According to ML-HSE06, on the structure from r²SCAN, HfGa2O5 (P63/mmc, #194) has a HSE06 electronic dielectric constant of 3.60.
According to ML-r2SCAN meta-GGA, Ag8Al12MgGe3 (Pmc21, #26) has an intraband plasma frequency of 4.67 eV.
At the ML-r²SCAN+rVV10 level, MnLu2S4 (2L) (remark: this method failed a lab check) shows an ideal work of separation of 0.335 J/m^2.
At the ML-r²SCAN+rVV10 level, the ZrAgLiS3 (110) surface (P21/m, #11) shows a surface energy γ of 0.52 J/m^2.
According to ML-r2SCAN meta-GGA, FeNaB2O6 (C2/c, #15) has an enthalpy of formation of -2.00 eV/atom.
According to ML-r2SCAN meta-GGA, Pb2ScSbO6 (Imm2) has an enthalpy of formation of -2.08 eV/atom.
According to ML-r2SCAN meta-GGA, ZnLa2MgSr (I-4m2, #119) has a modulus of rigidity (G) of 16.6 GPa.
At the ML-r²SCAN+rVV10 level, a dilute S solute in Sn (R-3m) shows an impurity solution energy relative to its pure element of 0.21 eV.
According to ML-r²SCAN+rVV10, without spin-orbit coupling, averaged at 300 K, over all directions, RbK2VO4 (C2/c) has an average hole effective mass of 11.3 m_e.
At the ML-r²SCAN+U+rVV10 level, Au5NiRb2 (I4mm, #107) shows an estimated band gap of 0.00 eV.
At the ML-r2SCAN meta-GGA level, TiAgMgSe4 (Cm, #8) (remark: without LO-TO splitting) shows an ω_max(Γ) of 292 1/cm.
According to ML-r²SCAN with HSE06 band edges, a substitutional N impurity at the C site in Al2CS (P-4m2, #115) (remark: further charges may be stable) has a trap level E_t − E_v (+/0) of 1.09 eV.